B₃Be₂Ga₉O₂₂Si (Pnma, orthorhombic)
functional: ML-r2SCAN meta-GGA
mean linear thermal expansion at 300 K: 5.3 ppm/K

Ga₂InLaO₇Ra (P6₃mc, hexagonal)
functional: ML-r2SCAN meta-GGA
static dielectric constant: 17.0

Li-Cu-Sn compound LiCu₂Sn (Pmmn, orthorhombic), (110) surface
functional: ML-RPBE
adsorption energy of O by RPBE: 0.00 eV

TaPt3 on β-Ga2O3(-201)
functional: ML-r²SCAN with HSE06 band edges
remark: this method failed a lab check
electron barrier: 0.31 eV

titanium nitride Ti₆N₅ (R3̄m, rhombohedral), (101̄4) surface
functional: ML-r2SCAN meta-GGA
work function: 2.93 eV

BaLaCu4 (C2/m)
functional: ML-r2SCAN meta-GGA
bulk modulus: 46.4 GPa

CuInTe₂(103) contacted by AlB2-type YSi₂(101̄0)
functional: ML-r²SCAN+rVV10 with HSE06 band edges
remark: this method failed a lab check
electron barrier: 0.46 eV

ordered ZnTe₀.₅Se₀.₅ (P4̄m2, tetragonal)
functional: ML-HSEsol
remark: without LO-TO splitting
highest zone-center phonon frequency: 206 cm⁻¹

mercury cadmium cobalt oxide Hg₈Cd₇CoO₁₆ (C2/m, monoclinic), (010) surface
functional: ML-r2SCAN meta-GGA
work function: 4.16 eV

calcium chromium hafnium oxide CaCr₂HfO₆ (R3, rhombohedral)
functional: ML-r²SCAN+U
formation energy: -3.02 eV per atom

SiC (carborundum) (P6₃mc, hexagonal), rhodium at the silicon position
functional: ML-HSE06 hybrid DFT
remark: further charges may be stable
transition level above valence band (+1/0): 1.14 eV

a-Hf₀.₄₂Al₀.₂₉Zr₀.₁₆Sr₀.₁₃O₁.₇₂₅
functional: ML-r²SCAN with HSE06's shift
remark: a learned potential made the glass; this method failed a lab check
estimated Tauc gap: 5.51 eV

B₂₁Co₃₁Cu₃₇Nb₁₁ metallic glass
functional: ML-r2SCAN meta-GGA
remark: a learned potential made the glass; the modulus is about 15% above a fully relaxed glass's
Young's modulus: 144 GPa

AlGaN₂(101̄0) covered by YCu₂
functional: ML-r2SCAN meta-GGA
interface energy: 0.06 J/m²

Li2Ba2HfS5 (C2/m), at 300 K
functional: ML-r2SCAN meta-GGA
isotopically pure lattice thermal conductivity: 1.99 W/(m K)

PbO2 (Pbca), (001) surface
functional: ML-r2SCAN meta-GGA
work function: 6.78 eV

a-As₂₂Ge₃₁Sb₂₁Se₂₆
functional: ML-r²SCAN+rVV10
remark: a learned potential made the glass
density: 5.17 g/cm³

Bi2ZnZrO6 (R3), (12-32) surface, from the bulk band edges
functional: ML-HSE06 hybrid DFT
ionization potential: 6.57 eV

Fm-3m Pd(100) on P2/c MgWO4(110)
functional: ML-r²SCAN+rVV10 with HSE06 band edges
remark: this method failed a lab check
electron barrier: 1.11 eV

Cu(111)–ZnAl₂O₄(001) interface
functional: ML-r²SCAN+rVV10 with HSE06 band edges
electron barrier: 2.64 eV

AgMgPSnSr₂(0001) surface (P3m1, trigonal)
functional: ML-r2SCAN meta-GGA
surface energy: 0.73 J/m²

SiO₂(001) (I4̄2d)/La₂Zr₂O₇(110) stack
functional: ML-r²SCAN+rVV10 with HSE06 band edges
valence offset (film less substrate): -1.78 eV

β-(AlₓGa₁₋ₓ)₂O₃ (x = 0.75)/β-Ga₂O₃ heterostructure on β-Ga₂O₃(001)
functional: an ML model of a dielectric-dependent hybrid+SOC
remark: this method failed a lab check
hole barrier from the first layer into the second: -0.26 eV

titanium lithium boride TiLiB (R3m, rhombohedral)
functional: ML-r2SCAN meta-GGA
formation energy: -0.36 eV per atom